Estimates, from a fitted model

# ML-estimated melting point [K]; ML-estimated energy of formation [eV per atom]
HCF3 | 130 -1.42
Pd-Ir compound Pd0.46Ir0.54 | 2000 0.06
Rb3GdCl6 | 1000 -2.41
Ba3As2 (barium arsenide) | 1600 -1.24
FeI3 | 620 -0.30
Si3IrO8 | 1300 -2.46
Ba2ZnH6 (barium zinc hydride) | 940 -0.48
Pd-Pb compound PdPb4 | 610 -0.14
K2Ta4CdO12 (potassium tantalum cadmium oxide) | 1800 -2.82
SbSe2 | 830 -0.21
NbH6C4Se4 | 550 -0.07
Mg-Bi compound MgBi | 750 -0.27
Li2NaYI6 (lithium sodium yttrium iodide) | 770 -1.50
Li2KSb (lithium potassium antimonide) | 1100 -0.64
BaTi2Fe4S9 (barium titanium iron sulfide) | 1400 -1.15
NdNi2P2 | 1900 -1.04
La2Ni3Ge5 (lanthanum nickel germanide) | 1500 -0.71
H5N2Cl | 350 -0.32
Dy-Mn-Pt compound DyMnPt2 | 1900 -0.89
Tb2SiO5 | 2200 -3.71
Ce-Sr compound CeSr | 1000 0.00
Ni0.279Fe0.651S (nickel iron sulfide) | 1300 -0.55
CsAuCl4 (cesium tetrachloroaurate) | 560 -1.09
Li2S4W | 830 -0.94
AsIrGe | 1600 -0.45
Cs2HfTe3 | 1300 -1.20
Cr-Ga compound CrGa2 | 1000 -0.12
Gd-Au compound GdAu6 | 1400 -0.35
Cu0.94Ag0.06BiP2Se6 [#148] | 810 -0.22
LiSe3 | 600 -0.49
Sr2FeSi2O7 | 1800 -3.06
GdVSe4 | 1300 -1.22